Approximate values from a learned model for known or invented materials (not simulated directly):

Within ML-DFT-r2SCAN, rhombohedral Sc3Al4 in R-3, no. 148 is found to have a crystal binding energy relative to isolated atoms of 4.2 eV atom⁻¹. Within ML-DFT-r2SCAN, Pd6TeO in Amm2 is found to have a crystal binding energy relative to isolated atoms of 3.9 eV atom⁻¹. Within ML-DFT-r2SCAN, Ca7Ga2P30 in P-1 is found to have a crystal binding energy relative to isolated atoms of 3.7 eV atom⁻¹. Within ML-r²SCAN+rVV10, rhombohedral KNpN2Cl in R3, no. 146 is found to have a crystal binding energy relative to isolated atoms of 4.9 eV atom⁻¹. orthorhombic Sr2Fe4GeAs3 in Amm2, no. 38 was studied in ML-DFT-r2SCAN, where its crystal binding energy relative to isolated atoms equals 4.0 eV atom⁻¹. Within ML-DFT-r2SCAN, monoclinic KCO2Br5 in C2/c, no. 15 is found to have a crystal binding energy relative to isolated atoms of 3.0 eV atom⁻¹. orthorhombic ScMoB2 in Pmc21, no. 26 was studied in ML-DFT-r2SCAN, where its crystal binding energy relative to isolated atoms equals 6.1 eV atom⁻¹. Zr2V5Pd2Ni in P4/mbm was studied in ML-DFT-r2SCAN, where its crystal binding energy relative to isolated atoms equals 5.0 eV atom⁻¹. triclinic Ge18H16O4 in P-1, no. 2 was studied in ML-r²SCAN+rVV10, where its crystal binding energy relative to isolated atoms equals 3.5 eV atom⁻¹. rhombohedral Rh7Ga5Be10 in R-3m, no. 166 was studied in ML-DFT-r2SCAN, where its crystal binding energy relative to isolated atoms equals 4.6 eV atom⁻¹. Ta9Cr2WS18 in C2221 was studied in ML-DFT-r2SCAN, where its crystal binding energy relative to isolated atoms equals 5.9 eV atom⁻¹. orthorhombic LiBaIr in Fddd, no. 70 was studied in ML-DFT-r2SCAN, where its crystal binding energy relative to isolated atoms equals 3.8 eV atom⁻¹. triclinic K2Se2O7 in P1, no. 1 was studied in ML-DFT-r2SCAN, where its crystal binding energy relative to isolated atoms equals 3.6 eV atom⁻¹. Ti3Pt2Ga3 in P-62m was studied in ML-DFT-r2SCAN, where its crystal binding energy relative to isolated atoms equals 5.0 eV atom⁻¹. Within ML-DFT-r2SCAN, triclinic Mg3Pd6Ga2 in P1, no. 1 is found to have a crystal binding energy relative to isolated atoms of 3.9 eV atom⁻¹. triclinic Hf4Ta10V3Mo9 in P1, no. 1 was studied in ML-DFT-r2SCAN, where its crystal binding energy relative to isolated atoms equals 6.7 eV atom⁻¹. Within ML-DFT-r2SCAN, orthorhombic YTh4ZnCN in Pmmm, no. 47 is found to have a crystal binding energy relative to isolated atoms of 5.8 eV atom⁻¹. K5Hg10In4GaTe20 in Pmn21 was studied in ML-r²SCAN+rVV10, where its crystal binding energy relative to isolated atoms equals 2.4 eV atom⁻¹. Within ML-DFT-r2SCAN, tetragonal Cu12AuAl3 in P4/mmm, no. 123 is found to have a crystal binding energy relative to isolated atoms of 4.0 eV atom⁻¹. BaThZr6Cd4O19 in P21 was studied in ML-DFT-r2SCAN, where its crystal binding energy relative to isolated atoms equals 6.3 eV atom⁻¹. Within ML-DFT-r2SCAN, monoclinic Ca2InBi7Rh31 in P2/m, no. 10 is found to have a crystal binding energy relative to isolated atoms of 4.8 eV atom⁻¹. Ti2WGe in P4/mmm was studied in ML-DFT-r2SCAN, where its crystal binding energy relative to isolated atoms equals 5.7 eV atom⁻¹. Within ML-r²SCAN+rVV10, monoclinic CaYCuSe3 in P21/m, no. 11 is found to have a crystal binding energy relative to isolated atoms of 4.9 eV atom⁻¹. Within ML-DFT-r2SCAN, MgInSn in P21/c is found to have a crystal binding energy relative to isolated atoms of 2.5 eV atom⁻¹. trigonal AlPaPO6 in P312, no. 149 was studied in ML-DFT-r2SCAN, where its crystal binding energy relative to isolated atoms equals 6.5 eV atom⁻¹. Within ML-DFT-r2SCAN, hexagonal Sc5Sn3Si in P63/mcm, no. 193 is found to have a crystal binding energy relative to isolated atoms of 4.6 eV atom⁻¹. trigonal KTaNi3S9 in P3, no. 143 was studied in ML-DFT-r2SCAN, where its crystal binding energy relative to isolated atoms equals 4.2 eV atom⁻¹. Within ML-DFT-r2SCAN, tetragonal MgPdPtZn in I-4m2, no. 119 is found to have a crystal binding energy relative to isolated atoms of 4.0 eV atom⁻¹. Within ML-DFT-r2SCAN, monoclinic Sr2ZnIrO6 in P21/c, no. 14 is found to have a crystal binding energy relative to isolated atoms of 5.0 eV atom⁻¹. Sc4Cl2SbS in P2/m was studied in ML-r²SCAN+rVV10, where its crystal binding energy relative to isolated atoms equals 4.9 eV atom⁻¹. Within ML-r²SCAN+rVV10, rhombohedral Hf2MgP in R-3m, no. 166 is found to have a crystal binding energy relative to isolated atoms of 5.4 eV atom⁻¹. Within ML-DFT-r2SCAN, orthorhombic WReSi4 in Pmmn, no. 59 is found to have a crystal binding energy relative to isolated atoms of 6.0 eV atom⁻¹.